Learned estimates of DFT results for known or invented materials:

orthorhombic BaAg₂ (011)/antifluorite dirhodium phosphide (100) stack / ML-r²SCAN+rVV10 / contact potential: -2.4 eV
Pm-3m MgAg(110) on I4/mmm Au2Si(101) / ML-r²SCAN+rVV10 / contact potential: -0.7 eV
delafossite PtCoO₂ (0001)/hexagonal chromium aluminum carbide (101̄0) stack / ML-r²SCAN+rVV10 / contact potential: 0.8 eV
orthorhombic BiTi₈O₇ (010)/hexagonal tantalum disilicide (0001) stack / ML-r²SCAN+rVV10 / contact potential: -1.0 eV
fluorite-type nickel disilicide (111)/hexagonal nickel arsenide (101̄1) stack, lattice match 3 / ML-r²SCAN+rVV10 / contact potential: -0.1 eV
P-3m1 Co2AlSi2(01-11) on P4/mmm Sr2Nb5O9(001) / ML-r²SCAN+rVV10 / contact potential: 2.0 eV
tetragonal tin (100)/orthorhombic LaRh (010) stack / ML-r²SCAN+rVV10 / contact potential: 1.3 eV
hexagonal titanium (101̄1)/cubic HoTl (100) stack, lattice match 3 / ML-r²SCAN+rVV10 / contact potential: 0.4 eV